Surrogate-model predictions

| crystal | functional | remark | work of separation W_sep [J/m²] |
|---|---|---|---|
| Td-TaIrTe4(001) grown on orthorhombic AuSn4(001) | ML-estimated r2SCAN+rVV10 | - | 0.51 |
| platinum(001)/nickel germanide (011) (MnP type) interface | ML-estimated r2SCAN+rVV10 | this method has passed no lab check, and failed one on pairs that react | 3.71 |
| Pmn21 WTe2(001) on Pnma Ni2Si(001) | ML-estimated r2SCAN+rVV10 | - | 1.04 |
| cubic Co2MnSi(111) grown on CaCu5-type ThIr5(0001) | ML-estimated r2SCAN+rVV10 | - | 4.93 |
| orthorhombic palladium monogermanide (111) grown on orthorhombic Nb3B4(101) | ML-estimated r2SCAN+rVV10 | - | 3.53 |
| cubic lanthanum monosulfide (100) grown on defect chalcopyrite zinc aluminum telluride (100) | ML-estimated r2SCAN+rVV10 | this method failed a lab check: work of separation | 0.76 |
| α-Ti3AlC2(0001) grown on cubic dititanium carbide (111) | ML-estimated r2SCAN+rVV10 | - | 5.3 |
| trigonal Ni2In3(01-11) grown on hexagonal zinc(0001) | ML-estimated r2SCAN+rVV10 | - | 1.73 |
| P63/mmc Tm(0001) on P63/mmc PtSn(10-10) | ML-estimated r2SCAN+rVV10 | - | 3.21 |
| Pm-3n W(110) on Fm-3m SrCl2(110) | ML-estimated r2SCAN+rVV10 | this method failed a lab check: work of separation | 1.23 |
| CsCl-type NdCd(110) grown on AlB2-type ytterbium disilicide (10-11) | ML-estimated r2SCAN+rVV10 | - | 1.95 |
| orthorhombic molybdenum diphosphide (021) grown on rock-salt magnesium oxide (100) | ML-estimated r2SCAN+rVV10 | this method failed a lab check: work of separation | 0.52 |
| rhombohedral gallium borate (10-11) grown on cubic potassium bromide (110) | ML-estimated r2SCAN+rVV10 | - | 0.44 |
| cerium(001)/Ta-terminated ditantalum boride (001) (CuAl2 type) interface | ML-estimated r2SCAN+rVV10 | this method has passed no lab check, and failed one on pairs that react | 3.02 |
| P42/mnm CoGa3(001) on F-43m ScNiSb(100) | ML-estimated r2SCAN+rVV10 | this method failed a lab check: work of separation | 2.56 |
| CsCl-type TmTl(110) grown on rhombohedral RbLaS2(10-14) | ML-estimated r2SCAN+rVV10 | this method failed a lab check: work of separation | 0.85 |